Surrogate-model predictions

{"formula": "tetragonal CuAlS2(101)/cubic CaO(100)", "xc": "ML-predicted r2SCAN+rVV10", "interfacial work of separation [J/m²]": 0.79}
{"formula": "bcc W(100)/tetragonal TlInTe2(211)", "xc": "ML-predicted r2SCAN+rVV10", "remark": "this method failed a lab check: work of separation", "interfacial work of separation [J/m²]": 2.54}
{"formula": "hexagonal Hf2S(10-12)/cubic RuAl(100)", "xc": "ML-predicted r2SCAN+rVV10", "interfacial work of separation [J/m²]": 5.21}
{"formula": "cubic CsBr(110)/hexagonal CrSi2(10-10)", "xc": "ML-predicted r2SCAN+rVV10", "interfacial work of separation [J/m²]": 1.04}